Neural-network predictions for possibly hypothetical materials (not simulated directly)

- K3H(CO3) (Cc), (13-3) face, from the bulk band edges: ML-HSE06 ionization potential (IP) 4.31 eV